This document contains no calculations or measurements, only machine-learned estimates of what each named method would give. Some random noise has been added.

The surrogate HSE06 number for the neutral complex binding energy of the nearest-neighbour pair of substitutional H on the Se site and an extra Co atom on the monolayer in monolayer WSe2 is 1.71 eV.
The surrogate HSE06 number for the binding energy (drop in energy from two distant neutral defects to one neutral pair) of Ti at an interstitial site directly beside Co at a site normally held by B in BAs (F-43m) is about 1.41 eV.
In the case of the first-neighbour pair formed by the Cl interstitial and one Ag atom in place of a host Zn atom in wurtzite ZnO, the pair binding strength (energy by which the neutral pair lies below its separate neutral constituents) from surrogate HSE06 is about 1.46 eV.
The pair binding strength (energy by which the neutral pair lies below its separate neutral constituents) for an interstitial F atom adjacent to the Al interstitial in ZrSiO4 (I41/amd), according to surrogate HSE06, is 6.0 eV.
For one Mo atom in an interstitial position directly beside the H-on-As substitution in In0.5Ga0.5As, with In and Ga in alternate (001) planes (the real alloy is mostly random), the complex binding energy (sum of the two neutral formation energies minus that of the neutral pair) expected from surrogate HSE06 is 2.1 eV.
Using surrogate HSE06, we find that the defect-pair binding energy for As at a site normally held by In as a nearest neighbour of one B atom in an interstitial position in InGaZnO4 (P2/m) (remark: all defects neutral) is about 1.4 eV.
Next is the 1NN complex of H at an interstitial site with Mn substituting for Si in SiC (P63mc), where surrogate HSE06 puts the neutral binding energy (referenced to the two isolated neutral defects, positive if pairing is favoured) at 3.2 eV.
Next is an extra Al atom between lattice sites captured by the N monovacancy in cubic BN, where surrogate HSE06 puts the complex binding energy (sum of the two neutral formation energies minus that of the neutral pair) at 5.3 eV.
For the first-neighbour pair formed by substitutional Ge on the Zn site and Au at an interstitial site in zinc-blende ZnSe, the surrogate HSE06 binding energy (neutral pair relative to its separate neutral parts, positive if bound) is about 2.07 eV.
With the surrogate HSE06 functional, the pair binding energy (energy of the isolated neutral defects minus that of the neutral pair) for interstitial Ag captured by an empty O lattice site in In2O3 (Ia-3) works out to about 1.4 eV.
Next is a pair of adjacent defects in SnO2 comprising Ni occupying one Sn site and the Al interstitial, where surrogate HSE06 puts the pair stabilization energy (energy saved by combining two neutral defects into a neutral complex) at 4.0 eV.
Note on the nearest-neighbour pair of the Ru_i defect and a single Ti atom replacing Hf in polar orthorhombic HfO2: neutral-pair binding energy (positive when the pair is more stable than its separate neutral parts) with surrogate HSE06 is 1.8 eV.
